Neural-network predictions for possibly hypothetical materials (not first-principles results):

Calculations on the interface of In$_{0.5625}$Al$_{0.3125}$Ga$_{0.125}$As with Al$_{0.75}$Ga$_{0.25}$As$_{0.25}$Sb$_{0.75}$ grown on InP(001) with ML-HSE06 + SOC (remark: this method failed a lab check) yield a conduction band lineup (second layer measured from the first layer) of 0.68 eV.
With ML-HSE06 + SOC, we obtain for the interface of HgZnSe (Hg content 6.25%) with Al$_{0.375}$Ga$_{0.625}$As$_{0.8125}$P$_{0.1875}$ grown on Ge(110) (remark: this method failed a lab check) a conduction band lineup (second layer measured from the first layer) of 0.44 eV.
Calculations on CdS0.1875Se0.8125/Cd0.75Mg0.25Se on AlSb(001) with ML-HSE06 + SOC (remark: this method failed a lab check) yield a conduction band lineup (second layer measured from the first layer) of 0.27 eV.
With ML-HSE06 + SOC, we obtain for Al0.375Ga0.625Sb/AlAs0.5625Sb0.4375 on InAs(001) (remark: this method failed a lab check) a conduction band lineup (second layer measured from the first layer) of -0.27 eV.